A fitted model's guesses for possibly hypothetical materials (not calculations)

Formula, Symmetry, Functional, Result
TiRhFe, Cmcm, ML-r2SCAN, Debye temperature θ_D 400 K
Ga4Ni3La2, Fmmm, ML-r2SCAN, interband part of Im ε(ω) at a photon energy of 0.75 eV 48.6